Output of a DFT surrogate for known or invented materials.

1. amorphous Se oxynitride with 11% N: ML-DFT (r2SCAN) (remark: a learned potential made the glass) formation energy -1.32 eV atom⁻¹